Output of a DFT surrogate for possibly hypothetical materials (not calculations)

With ML-r2SCAN meta-GGA, we obtain for CsK2Zr3H3F18 in P1 a density of 3.2 g/cm³. With ML-r2SCAN meta-GGA, we obtain for K3MnMoAs12N23 in Cm a total infrared intensity of 22389 km/mol. Calculations on Ca5Ga2Ge5 in C2/m with ML-r2SCAN meta-GGA yield an interband ε2 (5 eV) of 6.7. With ML-r2SCAN meta-GGA, we obtain for CaSnP3Au2 in Pmma a reflectance (450 nm) of 42 %. Calculations on GeTa2O6 in R3m with ML-r2SCAN meta-GGA yield an electron density of states mass of 8 m_e. With ML-r²SCAN+rVV10 with HSE06 band edges, we obtain for P63mc InN(11-20) on P4/nmm NdSF(001) (remark: 4f levels left out) a conduction offset (film less substrate) of -1.1 eV. Calculations on ordered In0.75Ga0.25Sn in P4/mmm with ML-r2SCAN meta-GGA (remark: probably metallic, and in good metals electrons carry most of the heat) yield a minimum lattice thermal conductivity of 0.29 W/(m K). With ML-r2SCAN meta-GGA, we obtain for Y3Pd7Ge4 in C2/m an interband ε2 (1 eV) of 33.